Estimates for ideal, clean interfaces

CdUO4(010) (Cmmm) on AlNbO4(001) (C2/m) was studied in ML-estimated r2SCAN+rVV10, where its work per unit area to separate the interface into two free surfaces equals 0.86 J m⁻².
Within ML-estimated r2SCAN+rVV10, NiB(110) (Cmcm) on Mo2N(001) (I4_1/amd) is found to have a work per unit area to separate the interface into two free surfaces of 3.69 J m⁻².
WP2(010) (Cmc2_1) on KBiS2(11-20) (R-3m) was studied in ML-estimated r2SCAN+rVV10 (remark: this method failed a lab check: work of separation), where its work per unit area to separate the interface into two free surfaces equals 0.5 J m⁻².
CuGaSe2(101) (I-42d) on KNO3(11-20) (R3m) was studied in ML-estimated r2SCAN+rVV10, where its work per unit area to separate the interface into two free surfaces equals 0.35 J m⁻².
Within ML-estimated r2SCAN+rVV10, NdTe(100) (Fm-3m) on TaN(100) (Fm-3m) is found to have a work per unit area to separate the interface into two free surfaces of 1.37 J m⁻².
Nb3S4(10-10) (P6_3/m) on WTe2(001) (Pmn2_1) was studied in ML-estimated r2SCAN+rVV10, where its work per unit area to separate the interface into two free surfaces equals 1.04 J m⁻².
Al(100) (Fm-3m) on Pd(100) (Fm-3m) was studied in ML-estimated r2SCAN+rVV10, where its work per unit area to separate the interface into two free surfaces equals 5.6 J m⁻².
Ru4Si3(001) (Pnma) on AgTcO4(001) (I4_1/a) was studied in ML-estimated r2SCAN+rVV10 (remark: this method failed a lab check: work of separation), where its work per unit area to separate the interface into two free surfaces equals 1.65 J m⁻².